Al0.4375Ga0.5625As/Zn0.25Cd0.25Mg0.5S on AlAs0.5P0.5(001); ML-HSE06+SOC (remark: this method failed a lab check); valence band lineup (Al<sub>0.4375</sub>Ga<sub>0.5625</sub>As measured from Zn<sub>0.25</sub>Cd<sub>0.25</sub>Mg<sub>0.5</sub>S) 1.87 eV
Mg<sub>2</sub>Hf<sub>3</sub>N<sub>5</sub> in Ibam; ML-r2SCAN, quasi-harmonic to first order; direction-averaged linear expansion coefficient α<sub>L</sub>(300 K) computed with the r2SCAN functional 7.8 ×10⁻⁶ K⁻¹